Approximate values: calculated results with some random noise added.

At the approximate r2SCAN+rVV10 with HSE06 band edges level, the Schottky barrier Φ<sub>n</sub> for Fm-3m ZrN(100) on P21/c NdPO4(010) (remark: this method failed a lab check: a barrier's change between two metals on one substrate; 4f levels left out) is about 1.63 eV.
Note that the approximate r2SCAN+rVV10 interfacial work of separation for In(101) in contact with BeO(11−20) (remark: this method failed a lab check: a work of adhesion's change between two substrates) is 0.24 J/m2.
Evaluating the conduction band offset E<sub>c</sub>(In<sub>2</sub>Se<sub>3</sub>-tet) − E<sub>c</sub>(WTe<sub>2</sub>) for an In2Se3-tet/WTe<sub>2</sub> van der Waals heterostructure with approximate r2SCAN+rVV10 with HSE06 band edges gives 0.06 eV.
The approximate DFT-HSE06 E(2−/0) - E<sub>VBM</sub> for a complex of a Ge-for-Y substitution and a Ge-for-Y substitution in cubic yttrium oxide (No. 206) is about 4.3 eV.
For Ag in W at 800 K, the free energy of solute segregation to grain boundaries at the approximate DFT-r2SCAN level of theory is -1.2 eV.
At the approximate DFT-HSE06 level, the binding energy E<sub>b</sub> (Fermi level at the host's own trapped hole's level, energy cost of separating the pair) for a complex of an interstitial H atom and a Zr-for-Y substitution in cubic yttrium oxide is -0.09 eV.
Our approximate DFT-HSE06 estimate of the binding energy E<sub>b</sub> (Fermi level at the conduction band minimum, energy cost of separating the pair) for a complex of a N vacancy defect and an Al vacancy defect in wurtzite aluminum nitride (No. 186) (remark: v_Al can rearrange into a lower defect) is 1.0 eV.
Approximate DFT-HSE06 impurity segregation energy (interface minus bulk GaAs) for Sc in place of Al or Ga at the interface of Al0.5Ga0.5As on GaAs(001) (1.56×10¹⁴ per cm²): about -0.14 eV.
